Values estimated by a neural network (not first-principles results).

With ML-r²SCAN, we obtain for scandium indium silicide (Sc2In2Si3) (space group Cmcm) a shear elastic modulus of 35.8 GPa. With an ML model of a dielectric-dependent hybrid + spin-orbit coupling, we obtain for the YInO3/KxAg1−xNbO3 (x = 0.5) heterojunction (substrate: KSbO3(001)) (remark: this method failed a lab check) a ΔE_v (first layer relative to the second layer) of -0.27 eV.